A fitted model's guesses for known or invented materials

- rhombohedral SnAl₂MnO₆ (R3): ML-r²SCAN+U DOS-weighted average phonon frequency ωav 416 cm-1